crystal	symmetry	system	theory	remark	result
Cs2LiCa3MnC6N8	#225	-	ML-HSE06 with spin-orbit coupling where it matters, over all directions	-	electron effective mass m* 1.86 m0
ThNbO4	I41md	-	ML-r²SCAN	-	free-carrier plasma frequency 1.32 eV
amorphous Co61Hf24Si10B5	-	-	ML-r²SCAN	a learned potential made the glass	E_form -0.21 eV atom⁻¹
AlGaAs2 (001) contacted by RhIn	-	-	ML-r²SCAN with HSE06 band edges	this method failed a lab check	electron barrier height 0.99 eV
Fr2PdBr3I	#38	-	ML-HSE	-	predicted E_g 2.45 eV
Nd-Ni-Sr compound Nd2Ni2Sr	#71	(001) facet	ML-r²SCAN	-	specific surface energy 0.63 J m-2
N dissolved in Co (hcp) at 750 K	-	-	ML-r²SCAN	-	grain boundary segregation free energy -0.50 eV
Y-Pd-In compound YPdIn	#62	(101) facet	ML-BEEF-vdW, on RPBE's structures	-	E_ads(H) from BEEF-vdW -0.45 eV
Mn2O	P4/nmm	-	ML-r²SCAN	-	ρ(300 K) 51 μΩ cm
Hf-Co-Sn compound HfCoSn3	#152	-	ML-r²SCAN	-	free-carrier plasma frequency 2.58 eV
La2Cu2AsO2Te	P4mm	-	ML-HSE	-	predicted E_g 0.00 eV
Cd4GeS6 (cadmium thiogermanate)	#9	-	ML-r²SCAN+rVV10	without LO-TO splitting	highest phonon wavenumber at q = 0 (without LO–TO splitting) 401 cm-1